Estimates, from a fitted model

Columns: ML-estimated volume per atom [Å³]; ML-estimated ΔH_f [eV per atom]; ML-estimated coefficient of thermal conductivity [W/(m K)]; ML-estimated Young's modulus [gigapascals]
As2WO10Ba1.2S0.8, 14.72 -2.04 1.63 63
Na3Si2BiO7, 13.47 -2.42 1.54 90
RuNb2S4, 17.43 -1.09 3.40 140
Gd2Ba3O5F2, 18.09 -3.60 1.39 100
PtGa4S2H8I2, 18.22 -0.35 1.62 23
AuAl3Mn, 16.01 -0.32 21.4 160
V3IrC3N3, 9.28 -0.54 12.0 360
Re3Se7I7, 31.0 -0.20 1.19 28
BV4Cu2N4, 9.69 -0.80 12.6 300
Os7B19SO19, 10.89 -1.62 8.5 210
Cs0.02K0.98CuPH2O5, 11.48 -1.79 2.13 59
TiTbSb, 23.3 -0.87 6.9 100
Al2HfSi, 16.49 -0.48 33.8 200
Ag5NdBa2S6, 23.3 -1.21 0.475 60
CuSePtS2, 18.36 -0.35 4.11 80
Li2Pt0.99Al0.01H6, 8.56 -0.33 3.27 54
Sr2PPbH7O9, 11.11 -1.79 0.87 51
Mn9Te2W3Cl6O19, 15.81 -1.87 1.31 65
Ga3Ta2Na3, 21.4 -0.10 6.7 67
CuCs2I3, 44.4 -1.32 0.416 15
YbGdSe3, 25.6 -2.02 1.10 75
MnKO2, 13.19 -2.01 3.55 130
Ga5AgS8, 21.5 -0.85 1.92 61
Ni2Al9Sr, 17.80 -0.36 46.4 130
orthorhombic EuGdO3 [Pna2_1, orthorhombic], 14.69 -3.61 3.52 160
O3Sb16Se21, 25.9 -0.35 0.77 40
Bi5Rb9S2Cl20, 31.7 -1.55 0.351 21
Cu11As6O26, 11.79 -1.15 3.73 100
Ti2CdAg2Se6, 22.3 -0.80 0.55 52
W6V4Rb3Y3O34, 14.38 -2.59 2.14 90
Co0.5Fe1.5O3, 9.98 -1.63 8.2 210
GdLiSO5, 11.76 -2.65 2.52 100